Crystal & Symmetry & Theory & Result \\
\hline
Ag1 Ba3 Pt1 & #11 & ML-r2SCAN meta-GGA & interband ε2 (3 eV) 5.14 \\
B18 Ce1 Li1 V3 & #215 & ML-r2SCAN meta-GGA & rms Fermi velocity 2.21 ×10⁵ m/s \\